A fitted model's guesses for possibly hypothetical materials

ML-DFT-r2SCAN gives Sr<sub>2</sub>CuReN<sub>4</sub> (P2<sub>1</sub>/m) a m<sub>e</sub>* of 0.9 m₀.

ML-r2SCAN+rVV10 predicts that Rb<sub>10</sub>CdAu<sub>3</sub>Cl<sub>9</sub> (P-1) has a m<sub>e</sub>* of 1.1 m₀.

ML-r2SCAN+U gives Th<sub>15</sub>VO<sub>32</sub> (P1) a m<sub>e</sub>* of 28 m₀.

ML-DFT-r2SCAN gives KY2TaSe6 (Pna21) a m<sub>e</sub>* of 1.3 m₀.